Machine-learning estimates, not calculations

formula	functional	remark	interfacial work of separation [J/m2]
orthorhombic NdGaO3(001) with a cubic Co2MnGa(110) overlayer	ML-estimated r²SCAN+rVV10	this method failed a lab check: work of separation	1.98
β-PbF2(111) with a tetragonal Ta2Ni(110) overlayer	ML-estimated r²SCAN+rVV10	this method failed a lab check: work of separation	2.41
orthorhombic LaInO3(110) with a cubic MgAl2O4(111) overlayer	ML-estimated r²SCAN+rVV10	-	2.31
hexagonal Mo2GaC(0001) with a cubic La(100) overlayer	ML-estimated r²SCAN+rVV10	-	3.29
rhombohedral CaPtF6(11-20) with a monoclinic Ga4GeO8(20-1) overlayer	ML-estimated r²SCAN+rVV10	-	1.06
P63/mmc MoS2(0001) on P63mc CdS(0001)B	ML-estimated r²SCAN+rVV10	-	0.36
tetragonal CoPt(100) with a tetragonal Hf2Ge(112) overlayer	ML-estimated r²SCAN+rVV10	-	4.35
Pbcn W2C(010) on P-31m Ta2N(10-10)	ML-estimated r²SCAN+rVV10	-	6.89